{"formula": "BNa2S4Tl", "sg": "I-4", "xc": "ML-r2SCAN meta-GGA", "largest longitudinal piezoelectric voltage constant [mV m/N]": 185}
{"formula": "O4SbTe", "sg": "Cc", "xc": "ML-r2SCAN meta-GGA", "largest longitudinal piezoelectric voltage constant [mV m/N]": 152}
{"formula": "Dy4O9Ra3", "sg": "R32", "xc": "ML-r2SCAN meta-GGA", "largest longitudinal piezoelectric voltage constant [mV m/N]": 2}
{"formula": "Ag2Br4Cd", "sg": "I-42m", "xc": "ML-r2SCAN+rVV10 and r2SCAN", "largest longitudinal piezoelectric voltage constant [mV m/N]": 273}
{"formula": "SbSc", "sg": "F-43m", "xc": "ML-r2SCAN meta-GGA", "largest longitudinal piezoelectric voltage constant [mV m/N]": 55}
{"formula": "HfMg2MoN8Zn5", "sg": "I-42m", "xc": "ML-r2SCAN meta-GGA", "largest longitudinal piezoelectric voltage constant [mV m/N]": 20}
{"formula": "Ba4Ca3F14", "sg": "P-62m", "xc": "ML-r2SCAN meta-GGA", "largest longitudinal piezoelectric voltage constant [mV m/N]": 85}
{"formula": "Ag2PS10", "sg": "P2_12_12", "xc": "ML-r2SCAN+rVV10 and r2SCAN", "largest longitudinal piezoelectric voltage constant [mV m/N]": 24}
{"formula": "CdF5La", "sg": "P2_12_12_1", "xc": "ML-r2SCAN+U and HSE06", "largest longitudinal piezoelectric voltage constant [mV m/N]": 34}
{"formula": "CGe", "sg": "F-43m", "xc": "ML-r2SCAN meta-GGA", "largest longitudinal piezoelectric voltage constant [mV m/N]": 3}
{"formula": "Nb2Ru2AlSb", "sg": "I-42d", "xc": "ML-r2SCAN meta-GGA", "largest longitudinal piezoelectric voltage constant [mV m/N]": 14}
{"formula": "BeMg2MoN4", "sg": "I-42m", "xc": "ML-r2SCAN meta-GGA", "largest longitudinal piezoelectric voltage constant [mV m/N]": 28}
{"formula": "AsKS5V", "sg": "P2_12_12_1", "xc": "ML-r2SCAN+U and HSE06", "largest longitudinal piezoelectric voltage constant [mV m/N]": 40}
{"formula": "Ag2AlB5Mg2S12", "sg": "I-4", "xc": "ML-r2SCAN meta-GGA", "largest longitudinal piezoelectric voltage constant [mV m/N]": 41}
{"formula": "Ga4NiO8Sr", "sg": "Imm2", "xc": "ML-r2SCAN meta-GGA", "largest longitudinal piezoelectric voltage constant [mV m/N]": 107}
{"formula": "AlPt2SbZr2", "sg": "I-42d", "xc": "ML-r2SCAN meta-GGA", "largest longitudinal piezoelectric voltage constant [mV m/N]": 7}